# Estimates from a network trained on simulations for real and hypothetical materials (not calculations)

Crystal; Symmetry; Functional; Remark; Maximum zone-center phonon frequency (no LO-TO splitting) [cm^-1]
CrSiSbO₆; P4₂nm; ML-r²SCAN+U; without LO-TO splitting; 863
yttrium oxytelluride (Y₂O₂Te); Fddd; ML-r²SCAN; without LO-TO splitting; 535
Ca₂Cr₂In₁₃W₆; P4mm; ML-r²SCAN; without LO-TO splitting; 267
BaCa₃O₄; Pm-3m; ML-r²SCAN; without LO-TO splitting; 407